# A fitted model's guesses for possibly hypothetical materials (not simulated directly)

We ran ML-r2SCAN on Mg2SrO3 (space group Immm, no. 71) and found that its hole mass is 1.31 m_0.

We ran ML-r2SCAN+U on Ag2Co3LiNa2O8 (space group P-1, no. 2) and found that its hole mass is 2.74 m_0.

When MnLuRbS3 (space group Cmcm, no. 63) is calculated with ML-r2SCAN+rVV10, the hole mass is 3.5 m_0.

When LiZn2InS4 (space group I-42m) is calculated with ML-r2SCAN+rVV10, the hole mass is 0.92 m_0.

We ran ML-r2SCAN+rVV10, averaged at 300 K on AlLiTe2O8 (space group P-1, no. 2) and found that its ⟨mh*⟩ is 2.21 m_0.

When NiO2F2 (space group P2/c, no. 13) is calculated with ML-r2SCAN+rVV10, the hole mass is 18.8 m_0.

We ran ML-r2SCAN+U on CoCaBaO4 (space group P21/m, no. 11) and found that its hole mass is 18.3 m_0.

We ran ML-r2SCAN on La7PmBi7IO32 (space group P2) and found that its hole mass is 6.0 m_0.

When AlLa2N3 (space group C2/c, no. 15) is calculated with ML-r2SCAN, the hole mass is 1.38 m_0.

When LaTeF (space group P4/nmm, no. 129) is calculated with ML-r2SCAN+U, the hole mass is 0.67 m_0.

We ran ML-r2SCAN on ordered CdSe0.5S0.5 (space group R-3m, no. 166) and found that its hole mass is 0.62 m_0.

We ran ML-r2SCAN+rVV10 on HgZnTe2 (space group Cm) and found that its hole mass is 0.40 m_0.

When NiBi2GeO6 (space group P21/c, no. 14) is calculated with ML-r2SCAN+U, the hole mass is 1.99 m_0.

We ran ML-r2SCAN+U on Mo3TmO6 (space group Pmc21) and found that its hole mass is 6.8 m_0.

We ran ML-r2SCAN+rVV10 on C6H4INO2Sr (space group C2/c, no. 15) and found that its hole mass is 3.9 m_0.

We ran ML-r2SCAN+rVV10 on GdRbSe2 (space group R-3m, no. 166) and found that its hole mass is 0.82 m_0.